At the ML-r²SCAN level, rhombohedral Ba2NiIrO6 [R-3m] shows a mh* of 6.0 mₑ.
According to ML-RPBE, hexagonal CoIr6B3(0001) surface [P63mc] has an energy of hydrogen adsorption with the revised Perdew–Burke–Ernzerhof (RPBE) functional of -0.43 eV.
According to ML-r2SCAN+rVV10 with HSE06 band edges, I-42d CuInTe2(110) with a P63mc BeO(0001)A overlayer has a valence band step from CuInTe2 to BeO of -4.03 eV.
According to ML-r2SCAN with HSE06 band edges, substitutional chlorine on the sulfur site in orthorhombic IrSbS [Pbca] (at the allowed chemical potentials that minimize its formation energy) (remark: further charges may be stable) has a formation energy ΔEf with the Fermi level at the center of the bandgap of 1.21 eV.
According to ML-r2SCAN with HSE06 band edges, substitutional oxygen on the selenium site in orthorhombic PtGeSe [Pca21] (at the allowed chemical potentials that minimize its formation energy) (remark: further charges may be stable) has a formation energy ΔEf with the Fermi level at the center of the bandgap of 1.46 eV.
According to ML-r2SCAN+rVV10, triclinic Ag2CdGeTe3Se [P1] (temperature: 300) has an isotopically pure average lattice thermal conductivity at 300 K (r2SCAN, BTE) of 0.57 W m-1 K-1.
According to ML-r2SCAN+rVV10 with HSE06 band edges, the Ta(111)/1L MoTe2 junction (remark: this method failed a lab check) has an n-SBH of 0.63 eV.
At the ML-r2SCAN+rVV10 level, I41/a SrAu2O4(110) with a Fm-3m Pd(111) overlayer (remark: this method failed a lab check) shows a work per unit area to separate the interface into two free surfaces of 2.23 J m-2.
At the ML-HSE06+D3 level, ZnF2 [Fmm2] shows an estimated VBM–CBM gap of 6.19 eV.
According to ML-r²SCAN, a-Se0.69Ge0.14Si0.1As0.07 (remark: a learned potential made the glass) has a dielectric constant κ (static) of 7.35.
According to ML-r2SCAN+rVV10 with HSE06 band edges, F-43m BeSe(110) with a R3m KNO3(11-20) overlayer has a valence band step from BeSe to KNO3 of -3.32 eV.
At the ML-r2SCAN+rVV10 level, cubic ErPdSe [F-43m] shows a bulk modulus B0 of 101 GPa.